Machine-learning estimates for known or invented materials

Calculations on KAuZrTe3 (P21/m) with ML-r2SCAN and r2SCAN+rVV10 yield a reflectance below the gap of 0.269.
Calculations on Fe(PF3)2(PF6)2 (P21/c) with ML-r2SCAN+U+rVV10 and HSE06 yield a reflectance below the gap of 0.0273.
With ML-HSE06 hybrid DFT, we obtain for Ba2BiAlSe5 (Cmc21) a reflectance below the gap of 0.195.
With ML-r2SCAN and r2SCAN+rVV10, we obtain for CdGaCu2HgBTe6 (Cm) a reflectance below the gap of 0.299.
With ML-HSE06 hybrid DFT, we obtain for Ca3MgBe15FeO20 (P63mc) a reflectance below the gap of 0.077.
With ML-r2SCAN and r2SCAN+rVV10, we obtain for ordered MgTe0.5S0.5 (Cm) a reflectance below the gap of 0.130.
With ML-r2SCAN meta-GGA, we obtain for HgHf3O4F6 (Fm-3m) a reflectance below the gap of 0.098.
Calculations on Ag2PbBe2F8 (R-3m) with ML-HSE06 hybrid DFT yield a reflectance below the gap of 0.0554.
Calculations on CaMn(BO3)2 (R-3c) with ML-r2SCAN meta-GGA yield a reflectance below the gap of 0.124.
With ML-HSE06 hybrid DFT, we obtain for CuCaPtO4 (Imma) a reflectance below the gap of 0.136.
With ML-HSE06 hybrid DFT, we obtain for BaMgCd8O10 (R3) a reflectance below the gap of 0.132.
Calculations on Ba2OTe (P4/nmm) with ML-HSE06 hybrid DFT yield a reflectance below the gap of 0.137.
Calculations on As3In5S12 (C2/m) with ML-r2SCAN meta-GGA yield a reflectance below the gap of 0.225.
Calculations on Al12ZnIn2SnO23 (R3) with ML-HSE06 hybrid DFT yield a reflectance below the gap of 0.085.
With ML-r2SCAN meta-GGA, we obtain for K2MgH4 (R-3m) a reflectance below the gap of 0.071.
Calculations on GeP2 (germanium diphosphide) (Pnma) with ML-HSE06 hybrid DFT yield a reflectance below the gap of 0.254.
Calculations on MgMnF6 (R-3) with ML-HSE06 hybrid DFT yield a reflectance below the gap of 0.0456.
With ML-r2SCAN meta-GGA, we obtain for Bi23CuAl8O48 (P1) a reflectance below the gap of 0.175.
Calculations on RbLi6TaO6 (R-3m) with ML-r2SCAN meta-GGA yield a reflectance below the gap of 0.082.
Calculations on HgAs2 (Pna21) with ML-r2SCAN meta-GGA yield a reflectance below the gap of 0.348.
Calculations on Na3Zn4InF12 (Im-3) with ML-r2SCAN meta-GGA yield a reflectance below the gap of 0.0518.
Calculations on OsAs4 (P-1) with ML-r2SCAN meta-GGA yield a reflectance below the gap of 0.384.
With ML-HSE06 hybrid DFT, we obtain for Ni2GaAlO5 (Ima2) a reflectance below the gap of 0.104.
With ML-HSE06 hybrid DFT, we obtain for AlF3 (aluminum trifluoride) (P-3c1) a reflectance below the gap of 0.0259.
Calculations on Na14PuAg7PbCl34 (P213) with ML-r2SCAN+U and HSE06 yield a reflectance below the gap of 0.095.
Calculations on Pb2GeO4 (lead orthogermanate) (Fddd) with ML-HSE06 hybrid DFT yield a reflectance below the gap of 0.125.
With ML-r2SCAN and r2SCAN+rVV10, we obtain for BiSb7S12 (C2/m) a reflectance below the gap of 0.303.
Calculations on La8Mo7O24 (P-1) with ML-HSE06 hybrid DFT yield a reflectance below the gap of 0.178.
With ML-r2SCAN meta-GGA, we obtain for Be15CoO16 (Cm) a reflectance below the gap of 0.074.
With ML-HSE06 hybrid DFT, we obtain for BaZrSeO6 (P312) a reflectance below the gap of 0.086.
Calculations on CaGa4S7 (P4/m) with ML-r2SCAN meta-GGA yield a reflectance below the gap of 0.145.
Calculations on Ra2ScAlO5 (Imma) with ML-HSE06 hybrid DFT yield a reflectance below the gap of 0.103.